About these data: all values are estimated by a machine-learned model of the named method and are neither calculated nor measured. Some random noise has been added.

ML-HSE06 puts the defect-defect binding energy for the nearest-neighbour pair of substitutional Cu on the Y site and Ti occupying one Y site in Y2O3 (remark: all defects neutral) at about 4.7 eV.
When interstitial Nb placed at the Mo2N (relaxed from COD 1541975)-on-Ge(001) interface (remark: an idealized interface) is treated with ML-r2SCAN, the segregation energy (negative when the best interface site is more stable than a site inside the semiconductor) is -3.05 eV.
In this work, the relaxed work of adhesion for Pd(001)/rutile-type TiO2(110) with 1.0e15 N atoms per square centimetre between film and substrate (remark: this method failed a lab check: a work of adhesion's change between two substrates) at the ML-r2SCAN+rVV10 level is 0.5 J/m2.
The ML-r2SCAN number for the segregation energy per dopant atom of an interstitial H atom located at the Ge(001)/amorphous Lu0.8Nb0.2O1.7 boundary (remark: an idealized interface; a learned potential made the glass) is about -0.6 eV.
ML-HSE06 predicts the vacancy-dopant cluster binding energy (amount by which the neutral cluster lies below all its isolated neutral parts) for the dopant-decorated vacancy SGeV in silicon to be 3.4 eV.
